Estimated by a model fitted to DFT

estimated HSE06 predicts that rhenium replacing a hafnium atom paired with silicon in place of one hafnium atom in monoclinic HfO2 (remark: shallow levels aren't counted) has a -2/-3 thermodynamic level (from VBM) of 5.29 eV. surrogate HSE06 gives the first-neighbour pair formed by C occupying one N site and one Cl atom in place of a host N atom in wurtzite AlN (remark: shallow levels aren't counted) a transition level for +2/+1 relative to the VBM of 0.68 eV.